Estimates for ideal, clean interfaces

ML-estimated r²SCAN+rVV10 predicts that VB2(10-12) on InTe(110) has an interfacial work of separation of 2.13 J/m².

ML-estimated r²SCAN+rVV10 gives Ta2Si(112) on HfGeO4(103) (remark: this method failed a lab check: work of separation) an interfacial work of separation of 3.33 J/m².

ML-estimated r²SCAN+rVV10 gives Ta2C(01-11) on LaCuOSe(100) (remark: this method failed a lab check: work of separation) an interfacial work of separation of 1.65 J/m².

ML-estimated r²SCAN+rVV10 gives Pb(111) on Nb2GaC(10-10) an interfacial work of separation of 1.26 J/m².

ML-estimated r²SCAN+rVV10 gives Ba3In2O6(001) on ThS2(100) an interfacial work of separation of 0.39 J/m².

ML-estimated r²SCAN+rVV10 gives Sc2C(01-11) on YGa2(0001) an interfacial work of separation of 2.27 J/m².

ML-estimated r²SCAN+rVV10 predicts that TiN(001) on ZnF2(110) (rutile structure) (remark: this method failed a lab check: a work of adhesion's change between two substrates) has an interfacial work of separation of 1.05 J/m².

ML-estimated r²SCAN+rVV10 gives Mo3Ge(100) on Ni3B(001) an interfacial work of separation of 4.79 J/m².

ML-estimated r²SCAN+rVV10 predicts that Cs2GeF6(110) on InSb(110) has an interfacial work of separation of 0.3 J/m².

ML-estimated r²SCAN+rVV10 predicts that Sb2Se3(100) on CuBr(110) has an interfacial work of separation of 0.29 J/m².

ML-estimated r²SCAN+rVV10 predicts that Pnnm CrB4(101) on P42/n Zr3Ge(100) has an interfacial work of separation of 3.78 J/m².

ML-estimated r²SCAN+rVV10 predicts that MgO(100) on SnSe(111) [Cmcm] has an interfacial work of separation of 0.42 J/m².

ML-estimated r²SCAN+rVV10 predicts that TaMoN(001) on BaHI(001) (remark: this method failed a lab check: work of separation) has an interfacial work of separation of 0.38 J/m².

ML-estimated r²SCAN+rVV10 predicts that NbAs2(001) on WSi2(001) has an interfacial work of separation of 3.52 J/m².

ML-estimated r²SCAN+rVV10 predicts that WSi2(101) on MgB4(001) (remark: this method failed a lab check: work of separation) has an interfacial work of separation of 3.01 J/m².

ML-estimated r²SCAN+rVV10 gives PaAs(100) on Au(110) an interfacial work of separation of 2.18 J/m².